* ScAs on Ge(111): ML-r2SCAN with HSE06 band edges (remark: this method failed a lab check) n-SBH 0.33 eV
* trigonal SnSe₂(0001) covered by rhombohedral PrAlO₃(11-20): ML-r2SCAN+rVV10 with HSE06 band edges (remark: 4f levels left out) VBM of the film relative to the substrate -1.20 eV